# Values estimated by a neural network for possibly hypothetical materials

At the ML-r2SCAN+rVV10 level, monoclinic RbZnAs (C2/m, No. 12) shows a hole density of states mass of 1.23 m_e.
At the ML-r2SCAN+U level, tetragonal Cs2UI2Cl4 (I4/mmm, No. 139) shows a hole density of states mass of 7.6 m_e.
According to ML-r2SCAN+rVV10, tetragonal Ag2HgSiTe4 (I-4, No. 82) has a hole density of states mass of 0.87 m_e.
According to ML-r2SCAN+rVV10, monoclinic Tl2Pb2S3 (C2/c, No. 15) has a hole density of states mass of 0.90 m_e.
At the ML-r2SCAN+U level, rhombohedral Na6CoI8 (R-3m, No. 166) shows a hole density of states mass of 2.52 m_e.
At the ML-r2SCAN meta-GGA level, triclinic Tl2Cu3(SeS3)6 (P-1, No. 2) shows a hole density of states mass of 3.76 m_e.
According to ML-r2SCAN+rVV10, Sr5Ag2SnTe2Se6 (Fmm2) has a hole density of states mass of 1.09 m_e.
According to ML-r2SCAN meta-GGA, tetragonal Cs2CrH5 (P4/mmm, No. 123) has a hole density of states mass of 18.5 m_e.
According to ML-r2SCAN meta-GGA, monoclinic AgBiZnF6 (Cm, No. 8) has a hole density of states mass of 16.0 m_e.
According to ML-r2SCAN meta-GGA, monoclinic Ba2Zn2Sb2O (C2/m, No. 12) has a hole density of states mass of 0.81 m_e.
According to ML-r2SCAN+rVV10, orthorhombic Ca4Zn30Sn3Se8S32 (Pnma, No. 62) has a hole density of states mass of 2.04 m_e.
According to ML-r2SCAN+U, orthorhombic AgP3W2O15 (Imm2, No. 44) has a hole density of states mass of 7.7 m_e.
According to ML-r2SCAN+U, tetragonal BTaCrO6 (P4_2nm, No. 102) has a hole density of states mass of 2.21 m_e.
At the ML-r2SCAN meta-GGA level, Nd3Y5Ti2O16 (C2/c) shows a hole density of states mass of 5.2 m_e.
At the ML-r2SCAN+rVV10 level, Lu2S2ICl (Pmm2) shows a hole density of states mass of 1.36 m_e.
At the ML-r2SCAN+rVV10 level, monoclinic KCaSbS4 (P2_1/m, No. 11) shows a hole density of states mass of 2.38 m_e.
According to ML-r2SCAN+rVV10, monoclinic ordered Li3Ta0.5Nb0.5Te4 (Cm, No. 8) has a hole density of states mass of 1.54 m_e.
At the ML-r2SCAN meta-GGA level, triclinic Rb2H2SiP4O14 (P-1, No. 2) shows a hole density of states mass of 13.4 m_e.
According to ML-r2SCAN meta-GGA, orthorhombic Ra2SrSi6Ge10O5 (Cmce, No. 64) has a hole density of states mass of 1.30 m_e.
At the ML-r2SCAN meta-GGA level, monoclinic MgGe(PO4)2 (C2/m, No. 12) shows a hole density of states mass of 2.93 m_e.
According to ML-r2SCAN+rVV10, Ge2Si3Se5 (P21) has a hole density of states mass of 1.36 m_e.
At the ML-r2SCAN meta-GGA level, rhombohedral Ag2PdTe3O12 (R-3m, No. 166) shows a hole density of states mass of 10.8 m_e.
According to ML-r2SCAN meta-GGA, monoclinic CsLa2Cu2AgO6 (Pm, No. 6) has a hole density of states mass of 3.07 m_e.
According to ML-r2SCAN meta-GGA, trigonal Ca7MgZn8O16 (P3m1, No. 156) has a hole density of states mass of 4.9 m_e.